According to ML-r²SCAN+rVV10, rhombohedral Ga$_7$SnAs$_3$S$_4$ (#160) has a predicted band gap of 0.7 eV.
According to ML-HSE06, hexagonal Ta$_4$Nb$_8$Ni$_9$ intermetallic (#191) has a predicted band gap of 0.0 eV.
According to ML-r2SCAN, rhombohedral Mg$_6$Al$_5$N (magnesium aluminum nitride) (#167) has a Drude plasma energy ħΩ_p of 4.1 eV.
At the ML-r2SCAN level, orthorhombic YAlN$_2$ (yttrium aluminum nitride) (#62) shows an electron effective mass of 0.6 m_0.